{"compound": "tetragonal BaTiO3(100)/rhombohedral CdCN2(11-20) heterostructure", "method": "ML-r2SCAN+rVV10 with HSE06 band edges", "valence band offset Ev(film) − Ev(substrate) [eV]": -0.97}
{"compound": "Rh(001)/rutile-type SnO2(110)", "method": "ML-r2SCAN+rVV10", "remark": "this method failed a lab check", "ideal work of separation (W_sep) [J m⁻²]": 2.03}
{"compound": "Y3InC3", "space_group": "Pmma", "system": "(001) surface", "method": "ML-PBEsol", "WF [eV]": 3.72}
{"compound": "In0.625Al0.1875Ga0.1875As/In0.125Ga0.875As on AlAs0.8125Sb0.1875(001)", "method": "ML-HSE06 + SOC", "remark": "this method failed a lab check", "valence band offset Ev(first layer) − Ev(second layer) [eV]": -0.02}